# Approximate values from a learned model for known or invented materials

When the (10-10) surface of TaMo3Ga2N2 (P3m1) is calculated with ML-r²SCAN, the adsorption energy of O by r2SCAN is -1.5 eV.

We ran ML-r2SCAN+rVV10 on Rb2TaTe3 (P-1) and found that its mean electron mass is 2.6 electron masses.

When a hydrogen interstitial in SrZrB2S6 (R-3) is calculated with ML-r2SCAN+rVV10 with HSE06 band edges (remark: further charges may be stable), the transition level above valence band (0/-1) is 2.0 eV.

When BaY5Sb6 (Fm-3m) is calculated with ML-r2SCAN+rVV10, the predicted band gap is 0.0 eV.

We ran ML-r2SCAN with HSE06 band edges on gadolinium at the sodium position in AgNaHgSiS4 (I-4) (Δμ at the growth limit of lowest defect ΔHf) (remark: further charges may be stable) and found that its formation energy with Fermi level in mid gap is 0.8 eV.

When the Si/Si0.8La0.2O1.9 interface is calculated with ML-r2SCAN with hybrid band edges (remark: a learned potential made the glass; this method failed a lab check), the electron barrier is 2.7 eV.

When a film of Cd(0001) on Al-terminated V2AlC(0001) (211 MAX type) is calculated with ML-r2SCAN+rVV10 (remark: this method failed a lab check), the work of separation is 1.5 J/m².

We ran ML-r²SCAN on YBa19 (P4/mmm) and found that its energy of formation is 0.0 eV per atom.